Estimated by a model fitted to DFT

- P-3m1 MgBr2(0001) on Fdd2 Au2O3(010): surrogate r²SCAN+rVV10 W_sep 0.33 J/m²